Surrogate-model predictions

Q: What does estimated r²SCAN+rVV10 give for Pm-3m LaZn(100) on Pm-3n W(100)?
A: The interface separation energy is 4.07 J m-2.

Q: What does estimated r²SCAN+rVV10 give for the MgAu(110)/TaAs(103) interface?
A: The interface separation energy is 1.47 J m-2.

Task: estimate the estimated r²SCAN+rVV10 result for the LaPt2(111)/SrCl2(111) interface (remark: this method failed a lab check: work of separation).
Answer: interface separation energy 0.33 J m-2

Task: estimate the estimated r²SCAN+rVV10 result for Pm-3m SrHg(110) on P63/mcm Zr5Si3(10-10).
Answer: interface separation energy 2.06 J m-2

Task: estimate the estimated r²SCAN+rVV10 result for the YSi(010)/Nb3Ge(100) interface.
Answer: interface separation energy 2.54 J m-2

Task: estimate the estimated r²SCAN+rVV10 result for P-3m1 Co2AlSi2(0001) on Pm-3m Cu3Au(111).
Answer: interface separation energy 2.81 J m-2

Task: estimate the estimated r²SCAN+rVV10 result for Pm-3m ThRh3(111) on Fd-3m Fe3O4(111).
Answer: interface separation energy 4.13 J m-2

Task: estimate the estimated r²SCAN+rVV10 result for the CuSe2(010)/Hf5Te4(100) interface.
Answer: interface separation energy 0.72 J m-2

Task: estimate the estimated r²SCAN+rVV10 result for the LaZn(110)/Zr5Te4(100) interface.
Answer: interface separation energy 1.13 J m-2

Q: What does estimated r²SCAN+rVV10 give for the InGaP2(100) [zincblende (110)]/BaB2Se6(001) interface?
A: The interface separation energy is 0.29 J m-2.

Task: estimate the estimated r²SCAN+rVV10 result for R-3 CaSnF6(01-12) on Pnma CaSnO3(001).
Answer: interface separation energy 1.26 J m-2

Q: What does estimated r²SCAN+rVV10 give for the LaPt2(111)/Cs2P3(001) interface (remark: this method failed a lab check: work of separation)?
A: The interface separation energy is 0.98 J m-2.

Task: estimate the estimated r²SCAN+rVV10 result for the ThRh3(100)/MgAu(100) interface.
Answer: interface separation energy 3.65 J m-2

Task: estimate the estimated r²SCAN+rVV10 result for the BeTe(111)B/GaAs(111)B interface.
Answer: interface separation energy 1.05 J m-2

Q: What does estimated r²SCAN+rVV10 give for the NaInS2(10-14)/AlInP2(100) [zincblende (110)] interface?
A: The interface separation energy is 0.81 J m-2.

Task: estimate the estimated r²SCAN+rVV10 result for the TiS3(10-1)/Si(100) interface.
Answer: interface separation energy 1.56 J m-2